Estimates for ideal, clean interfaces

[estimated r²SCAN+rVV10] Ni3N(11-21) covered by Zr(10-11): interfacial work of separation = 5.4 J/m^2
[estimated r²SCAN+rVV10] W2C(010) covered by SrSn(010): interfacial work of separation = 2.26 J/m^2
[estimated r²SCAN+rVV10] ZnAl2Se4(100) covered by LiBr(100): interfacial work of separation = 0.18 J/m^2
[estimated r²SCAN+rVV10] ThTe(111) covered by NbTe4(111): interfacial work of separation = 2.62 J/m^2
[estimated r²SCAN+rVV10] P6/mmm YCo5(0001) on Pm-3m ZrIr3(111): interfacial work of separation = 4.59 J/m^2
[estimated r²SCAN+rVV10] Mo(111) covered by SrRuO3(010): interfacial work of separation = 4.47 J/m^2
[estimated r²SCAN+rVV10] I4/mcm Ta2B(001) on P4/mmm NbIr(101): interfacial work of separation = 5.03 J/m^2
[estimated r²SCAN+rVV10] InVO4(001) covered by Si3Ge(210) [diamond structure (310)]: interfacial work of separation = 2.37 J/m^2
[estimated r²SCAN+rVV10] BaAgSb(0001) covered by B(10-11): interfacial work of separation = 0.9 J/m^2
[estimated r²SCAN+rVV10] Pd(001)/baryte-structured BaSO4(100) interface (remark: this method failed a lab check: a work of adhesion's change between two substrates): interfacial work of separation = 0.63 J/m^2
[estimated r²SCAN+rVV10] Cu2ZnSnS4(100) covered by YIr2(110) (remark: this method failed a lab check: work of separation): interfacial work of separation = 2.22 J/m^2
[estimated r²SCAN+rVV10] CaMoO4(101) covered by CaZn2P2(10-11): interfacial work of separation = 0.67 J/m^2
[estimated r²SCAN+rVV10] P-62m TaN(10-10) on Fm-3m ZrB12(111): interfacial work of separation = 5.16 J/m^2
[estimated r²SCAN+rVV10] R-3c LaAlO3(01-12) on R-3 BaSnF6(10-10): interfacial work of separation = 0.86 J/m^2
[estimated r²SCAN+rVV10] I41/amd MoB(001) on Pm-3m LaSn3(110): interfacial work of separation = 2.07 J/m^2
[estimated r²SCAN+rVV10] NdOCl(001) covered by Nd2O2Se(0001): interfacial work of separation = 0.61 J/m^2
[estimated r²SCAN+rVV10] Ibam SiS2(010) on P4/nmm NdOBr(001): interfacial work of separation = 0.28 J/m^2
[estimated r²SCAN+rVV10] PtTe(0001) covered by LiGa(111): interfacial work of separation = 0.83 J/m^2
[estimated r²SCAN+rVV10] Bi2O2Se(112) covered by Co2MnAl(111) (remark: this method failed a lab check: work of separation): interfacial work of separation = 2.3 J/m^2
[estimated r²SCAN+rVV10] HoRh(110) covered by ZrTe5(021): interfacial work of separation = 1.78 J/m^2
[estimated r²SCAN+rVV10] Ag2F(10-10) covered by TaSb2(20-1): interfacial work of separation = 1.08 J/m^2
[estimated r²SCAN+rVV10] Mo(110)/C49-structured ZrSi2(001) interface (remark: this method has passed no lab check, and failed one on pairs that react): interfacial work of separation = 4.02 J/m^2
[estimated r²SCAN+rVV10] Nb3Si2(100) covered by α-W(110): interfacial work of separation = 4.41 J/m^2
[estimated r²SCAN+rVV10] TiAl(101)/zircon-structured ZrSiO4(101) interface (remark: this method failed a lab check: a work of adhesion's change between two substrates): interfacial work of separation = 1.73 J/m^2
[estimated r²SCAN+rVV10] LiPd(10-10) covered by Co2MnSn(100): interfacial work of separation = 3.59 J/m^2
[estimated r²SCAN+rVV10] BiInO3(110) covered by NiMnSb(100) (remark: this method failed a lab check: work of separation): interfacial work of separation = 1.86 J/m^2
[estimated r²SCAN+rVV10] Ta2B(001) covered by MnSb(10-10): interfacial work of separation = 3.09 J/m^2
[estimated r²SCAN+rVV10] Cu(111) covered by YbSi2(11-20): interfacial work of separation = 2.3 J/m^2
[estimated r²SCAN+rVV10] Pm-3m VIr3(100) on Fd-3m LaRu2(111): interfacial work of separation = 3.65 J/m^2
[estimated r²SCAN+rVV10] NaYS2(10-14) covered by YbHg(110) (remark: this method failed a lab check: work of separation): interfacial work of separation = 0.91 J/m^2
[estimated r²SCAN+rVV10] CdTe(110) covered by Yb(111) (remark: this method failed a lab check: work of separation): interfacial work of separation = 1.42 J/m^2
[estimated r²SCAN+rVV10] Ag2F(01-11) covered by SrTl(100): interfacial work of separation = 2.72 J/m^2